Rough figures, taken from calculations and perturbed at random.

The valence offset (film less substrate) for an antifluorite K2S(110)/orthorhombic MgSiN2(010) stack, according to approximate r2SCAN+rVV10 with HSE06 band edges, is 1.06 eV.
The value we adopt for the approximate DFT-HSE06 binding energy (positive if they attract) (between neutral defects) of the P–P complex (PSe–PSe) in 2H-tungsten(IV) selenide (P6_3/mmc, No. 194) (remark: P_Se–P_Se(0) has its parts in two layers) is about 0.1 eV.
The approximate DFT-HSE06 value of the binding energy (positive if they attract) (between neutral defects) for B on Ge's site next to interstitial O in zinc-blende SiGe (F-43m, an ordered alloy) is about 0.4 eV.
Using approximate r2SCAN+rVV10, we find that the work of separation for cubic ScS(100) covered by tetragonal Sn(101) is 0.78 J/m².
For 1L-WS2/1L-HfS3 (remark: this method failed a lab check: barrier for holes), the approximate r2SCAN+rVV10 with HSE06 band edges hole barrier from the lower sheet into the upper is -0.6 eV.
In approximate HSE06 with spin–orbit coupling, the electron barrier from the first layer into the second associated with AlAs/Ga0.8125Al0.1875As grown on AlP0.875Sb0.125(001) is about 0.3 eV.
